Rough figures, taken from calculations and perturbed at random.

The predicted metastable (-/2-) defect level below the bottom of the conduction band for the complex formed by Sc substituting for Hf and Al substituting for Zr in HfZrO4 (HZO) (Pc, alloy in an ordered configuration) (remark: Al_Zr–Sc_Hf can rearrange into a lower defect), using approximate hybrid DFT (HSE06), is 3.96 eV.
What does approximate hybrid DFT (HSE06) give for the metastable (+/0) defect level below the bottom of the conduction band of the complex formed by Ge substituting for Al and Ge substituting for Al in wurtzite aluminum nitride (P63mc)? 1.55 eV.
What does approximate hybrid DFT (HSE06) give for the metastable (+/0) defect level below the bottom of the conduction band of the complex formed by Ca substituting for Ga and Ca substituting for Ga in wurtzite gallium nitride (P63mc) (remark: the host may rearrange around Ca_Ga–Ca_Ga(+1))? about 2.43 eV.
Approximate hybrid DFT (HSE06) | the complex formed by Ti substituting for Hf and C substituting for O in baddeleyite-type hafnium oxide | metastable (0/-) defect level below the bottom of the conduction band | 2.61 eV
The table lists the approximate hybrid DFT (HSE06) metastable (3-/4-) defect level below the bottom of the conduction band for O on N's site next to interstitial H in β-Si3N4 (P63/m) (remark: the host may rearrange around O_N–H_i(-4); some electrons of O_N–H_i(-4) may be the host's own; O_N–H_i(-4) may not be converged) as 0.34 eV.
With the approximate hybrid DFT (HSE06) functional, the metastable (2+/+) defect level below the bottom of the conduction band for the complex formed by Na substituting for Mg and N substituting for O in B1 magnesium oxide works out to about 5.54 eV.
The value we adopt for the approximate hybrid DFT (HSE06) metastable (0/-) defect level below the bottom of the conduction band of Lu on Hf's site next to Sc on Hf's site in monoclinic HfO2 (P21/c) is 4.4 eV.
The table lists the approximate hybrid DFT (HSE06) metastable (-/2-) defect level below the bottom of the conduction band for Ca substituting for Hf in m-hafnium oxide as about 4.6 eV.
Based on approximate hybrid DFT (HSE06), the metastable (3-/4-) defect level below the bottom of the conduction band for the complex formed by a Hf vacancy and Ti substituting for Hf in zircon-type hafnium silicate (remark: Ti_Hf–v_Hf(-4) may not be converged) is estimated at 5.62 eV.
When the complex formed by Mg substituting for Al and C substituting for Al in alpha-alumina (R-3c) (remark: C_Al–Mg_Al(-4) has rearranged away from the named sites; the host may rearrange around C_Al–Mg_Al(-4); C_Al–Mg_Al(-4) may not be converged) is treated with approximate hybrid DFT (HSE06), the metastable (3-/4-) defect level below the bottom of the conduction band is 1.65 eV.
Entry for Ge on La's site next to Y on La's site in hexagonal La2O3 (P-3m1): approximate hybrid DFT (HSE06) metastable (+/0) defect level below the bottom of the conduction band = 1.2 eV.
The short answer is that the approximate hybrid DFT (HSE06) metastable (0/-) defect level below the bottom of the conduction band for the complex formed by an O self-interstitial and Ga on the Zn site in InGaZnO4 (IGZO) (P2/m, alloy in an ordered configuration) is 1.4 eV.
The approximate hybrid DFT (HSE06) data give the metastable (+/0) defect level below the bottom of the conduction band for the complex formed by F substituting for C and Be substituting for Si in 4H-silicon carbide as 0.88 eV.
The metastable (2-/3-) defect level below the bottom of the conduction band obtained with approximate hybrid DFT (HSE06) for the complex formed by a Zr vacancy and Ge substituting for Zr in monoclinic zirconia (P21/c) (remark: the host may rearrange around Ge_Zr–v_Zr(-2)) is 3.2 eV.
